Predictions of a model fitted to DFT:

Task: estimate the ML-r2SCAN result for a neutral vacancy on the Sc sublattice in Sc3FeGa3P2 [#189] (scandium-rich environment).
Answer: ΔEf 2.90 eV

Q: What does ML-r2SCAN give for a neutral Y vacancy in YCrO4Cl [C2/m] (Y-rich)?
A: The ΔEf is 13.96 eV.

Task: estimate the ML-r2SCAN result for a neutral vacancy on the Ca sublattice in CaPtNa4 [#187] (calcium-rich environment).
Answer: ΔEf 1.57 eV

Q: What does ML-r2SCAN give for a neutral F vacancy in Ba2PF [Fd-3m] (F-rich)?
A: The ΔEf is 6.29 eV.

Q: What does ML-r2SCAN give for a neutral vacancy on the Ni sublattice in NiAg8 [#139] (nickel-rich environment)?
A: The ΔEf is 0.32 eV.

Task: estimate the ML-r2SCAN result for a neutral vacancy on the O sublattice in Zn2GeO4 (zinc orthogermanate) [#62] (oxygen-rich environment).
Answer: ΔEf 3.65 eV

Q: What does ML-r2SCAN give for a neutral vacancy on the Sr sublattice in Sr3TaO6 [#12] (strontium-rich environment)?
A: The ΔEf is 7.45 eV.

Task: estimate the ML-r2SCAN result for a neutral vacancy on the In sublattice in Ba6Y5InGa6 [#1] (indium-rich environment).
Answer: ΔEf 1.91 eV

Q: What does ML-r2SCAN give for a neutral vacancy on the Ga sublattice in Ga2Si2O7 [#12] (gallium-rich environment)?
A: The ΔEf is 10.59 eV.

Q: What does ML-r2SCAN give for a neutral vacancy on the Ge sublattice in Ni2Ge (dinickel germanide) [#2] (germanium-rich environment)?
A: The ΔEf is 1.59 eV.

Q: What does ML-r2SCAN give for a neutral Zn vacancy in Cu5BeZn2 [I4/mmm] (Zn-rich)?
A: The ΔEf is 1.10 eV.

Q: What does ML-r2SCAN give for a neutral vacancy on the S sublattice in HfAl9CuB7S24O2 [#99] (sulfur-rich environment)?
A: The ΔEf is 2.86 eV.

Q: What does ML-r2SCAN give for a neutral vacancy on the Ti sublattice in CaTiO3 (calcium titanium trioxide) [#62] (titanium-rich environment)?
A: The ΔEf is 14.43 eV.

Q: What does ML-r2SCAN give for a neutral vacancy on the Ti sublattice in Ti8I13Ge7 [#129] (titanium-rich environment)?
A: The ΔEf is 1.45 eV.

Task: estimate the ML-r2SCAN+rVV10 result for a neutral vacancy on the Pd sublattice in SrPd3S4 [#223] (palladium-rich environment).
Answer: ΔEf 2.02 eV

Q: What does ML-r2SCAN give for a neutral vacancy on the In sublattice in CuCa2InS4 [#121] (indium-rich environment)?
A: The ΔEf is 3.67 eV.